Calculated results with some random noise added

Crystal; Space group; System; Functional; ε(2+/1+) − E_v [eV]
ordered Hf0.5Zr0.5O2; Pc; substitutional tungsten impurity at the hafnium site (WHf), atomically ordered alloy; approximate hybrid DFT (HSE06); 2.4